Fe2Ti2O7 in Fd-3m by ML-G0W0 with spin-orbit coupling -> predicted bandgap 2.36 eV
PrPtAl2 in R-3m, (0001)-oriented surface by ML-r2SCAN -> surface energy per unit area 1.34 J/m²